Rough figures, taken from calculations and perturbed at random.

The entry for Se substituting for Si on the film side of the interface between Si and amorphous Ti₀.₅₀Si₀.₅₀ (sample 10, site 4, coordinated by 5 Ti and 2 Si) records the approximate r2SCAN (VASP, relaxed) electron injection barrier shift as -0.01 eV.
Here the electron injection barrier shift for phosphorus replacing silicon at site 4 (surrounded by 1 Ti and 4 Si) in atomic plane 2 of sample 2 of an amorphous Ti₀.₃₃Si₀.₆₇ contact on silicon is given by approximate r2SCAN (VASP, relaxed) as -0.1 eV.
The approximate HSE06 with spin–orbit coupling electron injection barrier shift for substitutional Sn on Si site 1 of plane 4, with 4 Si nearest neighbors, in sample 14 of an amorphous Ti₀.₅₀Si₀.₅₀ contact to Si is 0.05 eV.
As for Ga substituting for Si on the film side of the interface between Si and amorphous Ti₀.₅₀Si₀.₅₀ (sample 6, site 1, coordinated by 2 Ti and 4 Si), the electron injection barrier shift with approximate HSE06 with spin–orbit coupling comes out at about 0.11 eV.
[approximate r2SCAN (VASP, unrelaxed)] The electron injection barrier shift for selenium replacing silicon at site 2 (surrounded by 2 Ti and 3 Si) in atomic plane 1 of sample 13 of an amorphous Ti₀.₅₀Si₀.₅₀ contact on silicon is -0.32 eV.
According to approximate r2SCAN (VASP, relaxed, force limit: 0.01), the electron injection barrier shift for gallium replacing silicon at site 4 (surrounded by 1 Ti and 4 Si) in atomic plane 2 of sample 19 of an amorphous Ti₀.₅₀Si₀.₅₀ contact on silicon equals 0.46 eV.
The table lists the approximate r2SCAN (Ansatz, on VASP's structure) electron injection barrier shift for substitutional B on Si site 1 of plane 5, with 4 Si nearest neighbors, in sample 5 of an amorphous Ti₀.₅₀Si₀.₅₀ contact to Si as about 0.9 eV.
Going by approximate HSE06 with spin–orbit coupling, the electron injection barrier shift for P_Ge on the film side of the a-Ti₀.₅₀(Si,Ge)0.50/Si₀.₅Ge₀.₅ interface (site 3, coordinated by 1 Ti and 3 Si, sample 7) should be -0.2 eV.
As for substitutional B on Si site 4 of plane 4, with 4 Si nearest neighbors, in sample 4 of an amorphous Ti₀.₃₃Si₀.₆₇ contact to Si, the electron injection barrier shift with approximate r2SCAN (Ansatz, unrelaxed) comes out at about 1.06 eV.
